* K2Pd(CN)4 [P21/c], interstitial N: ML-r2SCAN with HSE06 band edges (remark: further charges may be stable) (+/0) defect level above the top of the valence band 1.5 eV
* Tl3BSe3 [P21/m], Be on B's site: ML-HSE06 hybrid DFT (remark: further charges may be stable) (0/-) defect level above the top of the valence band 0.0 eV
* PbSnO₃/PbZrO₃ heterostructure on a (001) Ba₀.₅Ca₀.₅HfO₃ substrate: an ML model of a dielectric-dependent hybrid+SOC (remark: this method failed a lab check) barrier height for electrons going from the first layer to the second layer 0.7 eV
* Nb5Ni2As4Ru6 [P3]: ML-r2SCAN+rVV10 formation energy from the elements -0.5 eV atom⁻¹
* InBi₄P₂₁ClF [Cmcm]: ML-r2SCAN+rVV10 modulus of elasticity in shear 19 GPa
* La₄MgMo₂O₁₂ [P-1]: ML-r2SCAN+U and HSE06 static dielectric constant ε0 27
* Ba₂YNbO₆ [P4/m]: ML-r2SCAN meta-GGA effective hole mass 2.7 m_e
* non-crystalline Si₁₉.₉Ti₁₄.₆La₃O₄₀.₆N₂₁.₉: an ML model of a learned potential density 3.6 g/cm^3
* Hf₃Bi/a-HfO₂ stack, with 4.5 O/nm² at the interface: ML-r2SCAN meta-GGA (remark: a learned potential made the glass; this method failed a lab check) EWF 3.5 eV
* Mo₂C (001) surface [I4₁/amd]: ML-r2SCAN meta-GGA hydrogen adsorption energy calculated with the r²SCAN functional -0.5 eV
* Cs₅Au₄Cl [Immm], at 300 K: ML-r2SCAN meta-GGA isotopically pure lattice thermal conductivity 0.4 W/m-K
* Sc16Hg3Ir2C4O9 [I4/mmm]: ML-r2SCAN meta-GGA modulus of elasticity in shear 85 GPa